Task: estimate the ML-r2SCAN+rVV10 with HSE06 band edges result for a S antisite on the Na site (SNa) in Al2AgNaS4 in Pc (remark: further charges may be stable).
Answer: (1+/0) thermodynamic transition level above the valence band edge 0.84 eV

Q: What does ML-HSE06 give for O vacancy in ScVO2(SO3)2 in P21/c (remark: further charges may be stable)?
A: The (1+/0) thermodynamic transition level above the valence band edge is 1.66 eV.

Q: What does ML-DD-RSH-CAM give for Fe on Ga's site in Sr2GaTaO6 in I4/m (remark: further charges may be stable)?
A: The (1+/0) thermodynamic transition level above the valence band edge is 1.57 eV.

Q: What does ML-HSE06 give for a H interstitial (H_i) in GaCd2AgSe4 in I-42m (remark: further charges may be stable)?
A: The (1+/0) thermodynamic transition level above the valence band edge is 1.43 eV.

Q: What does ML-r2SCAN with HSE06 band edges give for a Cu dopant on a La site (CuLa) in Zr2La2O7 in Fd-3m (remark: further charges may be stable)?
A: The (1+/0) thermodynamic transition level above the valence band edge is 1.02 eV.

Q: What does ML-HSE06 give for a H interstitial (H_i) in Sr3Ge2As4 in P-1 (remark: further charges may be stable)?
A: The (1+/0) thermodynamic transition level above the valence band edge is 0.97 eV.

Q: What does ML-r2SCAN+rVV10 with HSE06 band edges give for La on Sr's site in SrTe in Fm-3m (remark: further charges may be stable)?
A: The (1+/0) thermodynamic transition level above the valence band edge is 2.40 eV.

Q: What does ML-r2SCAN+rVV10 with HSE06 band edges give for a Se antisite on the Ir site (SeIr) in IrGaSe3 in P-3m1 (remark: further charges may be stable)?
A: The (1+/0) thermodynamic transition level above the valence band edge is 0.46 eV.

Task: estimate the ML-r2SCAN+rVV10 with HSE06 band edges result for a Si dopant on a Ga site (SiGa) in GaCdSbSe in R3m (remark: further charges may be stable).
Answer: (1+/0) thermodynamic transition level above the valence band edge 0.98 eV

Task: estimate the ML-r2SCAN with HSE06 band edges result for interstitial Sn in Sn3N4 in Fd-3m (remark: further charges may be stable).
Answer: (1+/0) thermodynamic transition level above the valence band edge 1.63 eV

Task: estimate the ML-HSE06 result for a N dopant on a S site (NS) in PdS in P42/m (remark: further charges may be stable).
Answer: (1+/0) thermodynamic transition level above the valence band edge 0.33 eV

Q: What does ML-HSE06 give for a F dopant on a Te site (FTe) in Mg2BaTe3 in Pmn21 (remark: further charges may be stable)?
A: The (1+/0) thermodynamic transition level above the valence band edge is 2.11 eV.

Task: estimate the ML-r2SCAN with HSE06 band edges result for a F dopant on an O site (FO) in zircon (ZrSiO4) (remark: further charges may be stable).
Answer: (1+/0) thermodynamic transition level above the valence band edge 5.28 eV

Q: What does ML-DD-RSH-CAM give for a Li dopant on a Sr site (LiSr) in YGdSrSi2O8 in P-1 (remark: further charges may be stable)?
A: The (1+/0) thermodynamic transition level above the valence band edge is 1.52 eV.

Task: estimate the ML-HSE06 result for a Gd dopant on a Ba site (GdBa) in ZrBaN2 in P4/nmm (remark: further charges may be stable; 4f levels left out).
Answer: (1+/0) thermodynamic transition level above the valence band edge 2.09 eV

Task: estimate the ML-DD-RSH-CAM result for interstitial Mg in MgS in R3m (remark: further charges may be stable).
Answer: (1+/0) thermodynamic transition level above the valence band edge 4.89 eV

Q: What does ML-r2SCAN with HSE06 band edges give for an Er dopant on a Hg site (ErHg) in SnHg2GeP4 in I-4 (remark: further charges may be stable; 4f levels left out)?
A: The (1+/0) thermodynamic transition level above the valence band edge is 0.60 eV.

Q: What does ML-HSE06 give for interstitial S (S_i) in VFe2S4 in Cm (remark: further charges may be stable)?
A: The (1+/0) thermodynamic transition level above the valence band edge is 0.41 eV.

Task: estimate the ML-HSE06 result for a Sn dopant on an In site (SnIn) in In2S3 in I41/amd (remark: further charges may be stable).
Answer: (1+/0) thermodynamic transition level above the valence band edge 1.81 eV

Q: What does ML-HSE06 give for Fe on La's site in Ag2InLaS4 in I-4 (remark: further charges may be stable)?
A: The (1+/0) thermodynamic transition level above the valence band edge is 0.01 eV.

Q: What does ML-r2SCAN+rVV10 with HSE06 band edges give for a H interstitial (H_i) in ZnHg3S4 in P-43m (remark: further charges may be stable)?
A: The (1+/0) thermodynamic transition level above the valence band edge is 1.02 eV.

Q: What does ML-r2SCAN with HSE06 band edges give for Cr on Cu's site in Cu2BeSiSe4 in I-42m (remark: further charges may be stable)?
A: The (1+/0) thermodynamic transition level above the valence band edge is 0.59 eV.

Task: estimate the ML-HSE06 result for S vacancy in SnOS in P213 (remark: further charges may be stable).
Answer: (1+/0) thermodynamic transition level above the valence band edge 1.46 eV

Q: What does ML-HSE06 give for N vacancy in C4H12BrN in P4/nmm (remark: further charges may be stable)?
A: The (1+/0) thermodynamic transition level above the valence band edge is 2.01 eV.